Surrogate-model predictions

According to ML-estimated HSE06 hybrid DFT, boron incorporated on the silicon sublattice neighboring indium incorporated on the silicon sublattice in 4H-SiC (remark: shallow levels aren't counted) has an acceptor ionization energy (0/-) of 0.61 eV.
According to ML-predicted HSE06 hybrid DFT, silver incorporated on the aluminum sublattice neighboring an interstitial potassium atom in theta-Al₂O₃ has a binding energy (Ag_Al⁰ + Kᵢ⁺ ⇌ (Ag_Al-Kᵢ)⁺, energy cost of separating the pair) of 0.55 eV.
According to surrogate HSE06 hybrid DFT, lithium incorporated on the zirconium sublattice neighboring an interstitial cobalt atom in monoclinic ZrO₂ has a binding energy (EF at midgap, energy cost of separating the pair) of 2.41 eV.
According to ML-HSE06 hybrid DFT, lithium incorporated on the magnesium sublattice neighboring manganese incorporated on the magnesium sublattice in MgO has a binding energy (Li_Mg⁻ + Mn_Mg²⁺ ⇌ (Li_Mg-Mn_Mg)⁺, energy cost of separating the pair) of 1.01 eV.
According to ML-HSE06 hybrid DFT, lanthanum incorporated on the scandium sublattice neighboring a vacant oxygen site in cubic Sc₂O₃ in No. 206 has a binding energy (La_Sc⁰ + Va_O⁺ ⇌ (La_Sc-Va_O)⁺, energy cost of separating the pair) of 0.34 eV.
According to estimated HSE06 hybrid DFT, tin incorporated on the aluminum sublattice neighboring a vacant aluminum site in rhombohedral LaAlO₃ has a binding energy (Sn_Al⁺ + Va_Al³⁻ ⇌ (Sn_Al-Va_Al)²⁻, energy cost of separating the pair) of 0.54 eV.
At the ML-estimated HSE06 hybrid DFT level, strontium incorporated on the boron sublattice neighboring an interstitial hydrogen atom in c-BN shows a binding energy (Sr_B⁻ + Hᵢ⁻ ⇌ (Sr_B-Hᵢ)²⁻, energy cost of separating the pair) of 0.06 eV.
According to ML-predicted HSE06 hybrid DFT, arsenic incorporated on the oxygen sublattice neighboring carbon incorporated on the hafnium sublattice in monoclinic HfO₂ (remark: shallow levels aren't counted) has an Ec − ε(3+/+) of 3.12 eV.
According to estimated r2SCAN meta-GGA, I migration by the vacancy mechanism in Ga2O3 in C2/m (β-phase, on O's site, paired with a vacancy of O, charge +3) has a migration barrier of 2.43 eV.
According to ML-r2SCAN meta-GGA, interstitial vanadium diffusion in zircon-type ZrSiO₄ (doubly positive) has a migration barrier of 0.85 eV.
According to ML-predicted HSE06 hybrid DFT, Niᵢ migration in GaP (singly positive) has a migration barrier of 0.37 eV.
According to ML-predicted HSE06 hybrid DFT, lithium incorporated on the hafnium sublattice neighboring tungsten incorporated on the hafnium sublattice in HfZrO₄ in No. 7 (chemically ordered alloy) (remark: shallow levels aren't counted) has an ε(3+/2+) − Ev of 0.3 eV.
At the ML-r2SCAN meta-GGA level, As migration by the interstitial mechanism in WSe2 in P63/mmc (bulk 2H, charge +1) shows a migration barrier of 0.97 eV.
According to ML-estimated r2SCAN meta-GGA, Cuᵢ migration in bixbyite Y₂O₃ (doubly positive) has a migration barrier of 0.83 eV.
According to ML-HSE06 hybrid DFT, carbon incorporated on the selenium sublattice neighboring yttrium incorporated on the zinc sublattice in ZnSe has a binding energy (EF at the VBM, energy cost of separating the pair) of 0.33 eV.
At the ML-predicted HSE06 hybrid DFT level, aluminum incorporated on the hafnium sublattice neighboring a silicon antisite on the hafnium site in hafnon (HfSiO₄) (remark: shallow levels aren't counted) shows an ε(-/2-) − Ev of 5.48 eV.
At the ML-HSE06 hybrid DFT level, germanium incorporated on the silicon sublattice neighboring an interstitial copper atom in α-quartz SiO₂ (remark: shallow levels aren't counted) shows an ε(+/-) − Ev of 5.02 eV.
At the ML-estimated HSE06 hybrid DFT level, an interstitial lithium atom neighboring the nitrogen self-interstitial in GaN shows a binding energy (Liᵢ⁺ + Nᵢ⁰ ⇌ (Liᵢ-Nᵢ)⁺, energy cost of separating the pair) of 0.52 eV.
According to ML-estimated HSE06 hybrid DFT, fluorine incorporated on the sulfur sublattice neighboring rhenium incorporated on the tungsten sublattice in tungstenite (WS₂) in No. 194 has a binding energy (neutral pair from neutral constituents, energy cost of separating the pair) of 0.57 eV.
At the estimated HSE06 hybrid DFT level, Ru on Si's site next to Ru on Si's site in zinc-blende SiGe in F-43m (an ordered alloy) shows a binding energy (neutral pair from neutral constituents, energy cost of separating the pair) of 0.43 eV.
According to ML-estimated HSE06 hybrid DFT, tellurium incorporated on the oxygen sublattice neighboring an interstitial potassium atom in wurtzite BeO (remark: shallow levels aren't counted) has an ε(+/-) − Ev of 7.93 eV.
According to ML-predicted r2SCAN meta-GGA, zinc-vacancy-assisted migration of zinc-site iron in ZnO (singly negative) has a migration barrier of 1.16 eV.
At the surrogate HSE06 hybrid DFT level, titanium incorporated on the silicon sublattice neighboring titanium incorporated on the silicon sublattice in beta-Si₃N₄ in No. 176 (remark: shallow levels aren't counted) shows an acceptor ionization energy (0/-) of 3.34 eV.
According to estimated HSE06 hybrid DFT, nickel incorporated on the titanium sublattice neighboring an interstitial lithium atom in anatase (TiO₂) has a binding energy (neutral pair from neutral constituents, energy cost of separating the pair) of 2.39 eV.